Task: estimate the ML-r2SCAN result for SnFe<sub>2</sub>ZnAg<sub>4</sub>O<sub>8</sub> [P2<sub>1</sub>, monoclinic].
Answer: shear modulus 23 GPa

Q: What does ML-r²SCAN+rVV10 give for aluminum lanthanum hafnium yttrium oxynitride glass (Al<sub>0.57</sub>La<sub>0.25</sub>Hf<sub>0.16</sub>Y<sub>0.02</sub>O<sub>0.84</sub>N<sub>0.493</sub>) (remark: a learned potential made the glass)?
A: The density ρ is 5.4 g cm⁻³.

Q: What does ML-r2SCAN give for W<sub>3</sub>Bi<sub>2</sub>TiCaO<sub>15</sub> [Cmmm, orthorhombic]?
A: The electron effective mass m* is 1.1 m0.

Task: estimate the ML model of the study of adsorption in HSE06 (starting from r²SCAN's structures) result for the (100) surface of Ni<sub>5</sub>Co<sub>4</sub>FeB<sub>2</sub> [I4mm, tetragonal].
Answer: adsorption energy E<sub>ads</sub> of C at the HSE06 level 1.7 eV

Q: What does ML-r²SCAN+rVV10 with HSE06 band edges give for Pm-3m CsBr(110) on P-4m2 InGaAs2(100) [zincblende (110)]?
A: The ΔE<sub>v</sub> (CsBr relative to InGaAs<sub>2</sub>) is -2.7 eV.

Task: estimate the ML-r2SCAN result for the interface between ScNi<sub>2</sub>Ga and diamond(110).
Answer: interfacial energy per unit area (γ<sub>int</sub>) 3.5 J/m2

Q: What does ML-PBEsol give for the (010) surface of CoMoB<sub>2</sub> [Pnma, orthorhombic]?
A: The specific surface energy is 3.3 J/m2.

Task: estimate the ML-r2SCAN result for BaTh₄(AsO₄)₆ [C2, No. 5].
Answer: directionally averaged lattice thermal conductivity κ<sub>l</sub> at 300 K for a monoisotopic composition (Peierls–Boltzmann equation, r2SCAN) 1.3 W/m-K

Q: What does ML-r²SCAN+rVV10 give for Co<sub>2</sub>B(101) on TiO<sub>2</sub>(101) (I4<sub>1</sub>/amd) (remark: this method failed a lab check)?
A: The separation work is 1.5 J/m2.

Q: What does ML-r2SCAN give for the interface between PtSn and 6H-SiC(0001)?
A: The interfacial energy per unit area (γ<sub>int</sub>) is 1.4 J/m2.

Task: estimate the ML-r2SCAN result for PdZr3S6 [R-3].
Answer: ΔE<sub>f</sub> -1.6 eV atom⁻¹

Task: estimate the ML-r²SCAN+rVV10 result for In<sub>0.47</sub>Mg<sub>0.27</sub>Sn<sub>0.19</sub>B<sub>0.07</sub>O<sub>x</sub> glass (remark: a learned potential made the glass).
Answer: elastic modulus 114 GPa